Estimated by a model fitted to DFT

estimated r²SCAN+rVV10 gives In(101) on LaPO4(010) (monazite structure) (remark: this method failed a lab check: a work of adhesion's change between two substrates) a work of separation W_sep of 0.39 J m-2.
estimated r²SCAN+rVV10 predicts that hexagonal InN(10-10) covered by cubic V3Sb(111) (remark: this method failed a lab check: work of separation) has a work of separation W_sep of 3.42 J m-2.
estimated r²SCAN+rVV10 gives cubic antiperovskite Ca3PN(110) covered by bcc Nb(110) (remark: this method failed a lab check: work of separation) a work of separation W_sep of 1.49 J m-2.
estimated r²SCAN+rVV10 predicts that SiO2(100) [I-42d] covered by δ-Ni2Si(001) (remark: this method failed a lab check: work of separation) has a work of separation W_sep of 2.37 J m-2.
estimated r²SCAN+rVV10 gives orthorhombic InPO4(011) covered by fcc Cu(100) (remark: this method failed a lab check: work of separation) a work of separation W_sep of 1.29 J m-2.
estimated r²SCAN+rVV10 gives Pm-3m CuAu3(111) on Fm-3m Ir(100) a work of separation W_sep of 3.57 J m-2.
estimated r²SCAN+rVV10 predicts that P-3m1 Co2AlSi2(0001) on Pm-3m NiAl(111) has a work of separation W_sep of 4.64 J m-2.
estimated r²SCAN+rVV10 predicts that a Ni(001)/fluorite-structured NiSi2(111) stack (remark: this method has passed no lab check, and failed one on pairs that react) has a work of separation W_sep of 4.11 J m-2.
estimated r²SCAN+rVV10 predicts that tetragonal ZrO2(001) covered by tetragonal FeNi(100) (remark: this method failed a lab check: work of separation) has a work of separation W_sep of 2.19 J m-2.
estimated r²SCAN+rVV10 predicts that cubic ZrO2(110) covered by cubic ScPtSb(110) has a work of separation W_sep of 1.61 J m-2.
estimated r²SCAN+rVV10 gives cubic SrMg(110) covered by cubic MgAg(100) a work of separation W_sep of 1.72 J m-2.
estimated r²SCAN+rVV10 gives Pm-3m RbAu(110) on I-42d CuGaSe2(101) a work of separation W_sep of 0.58 J m-2.
estimated r²SCAN+rVV10 predicts that tetragonal MgAs4(101) covered by tetragonal BiOBr(001) has a work of separation W_sep of 0.32 J m-2.
estimated r²SCAN+rVV10 gives cubic RuAl(111) covered by orthorhombic PdSi(011) a work of separation W_sep of 5.04 J m-2.
estimated r²SCAN+rVV10 gives hexagonal NiSb(10-10) covered by hexagonal NbN(10-11) a work of separation W_sep of 2.47 J m-2.
estimated r²SCAN+rVV10 gives rock-salt InTe(100) covered by tetragonal CoPt(001) a work of separation W_sep of 2.38 J m-2.
estimated r²SCAN+rVV10 gives cubic LaPt2(111) covered by hexagonal WN(10-10) a work of separation W_sep of 2.29 J m-2.
estimated r²SCAN+rVV10 gives P-3m1 CaMg2Sb2(0001) on Fm-3m Li3Sb(111) a work of separation W_sep of 1.24 J m-2.
estimated r²SCAN+rVV10 gives cubic BaSnO3(100) covered by L12 HfIr3(100) (remark: this method failed a lab check: work of separation) a work of separation W_sep of 2.72 J m-2.
estimated r²SCAN+rVV10 gives tetragonal BiOF(001) covered by monoclinic ZnWO4(010) a work of separation W_sep of 0.54 J m-2.
estimated r²SCAN+rVV10 gives hexagonal MgB2(10-10) covered by orthorhombic Co2Si(001) a work of separation W_sep of 4.8 J m-2.
estimated r²SCAN+rVV10 gives orthorhombic ScGe2(010) covered by hexagonal Hf(10-10) a work of separation W_sep of 4.09 J m-2.
estimated r²SCAN+rVV10 gives cubic LaZn(110) covered by cubic LaNi2(110) a work of separation W_sep of 2.3 J m-2.
estimated r²SCAN+rVV10 gives bcc Cr(111) covered by rhombohedral Y2C(0001) a work of separation W_sep of 2.24 J m-2.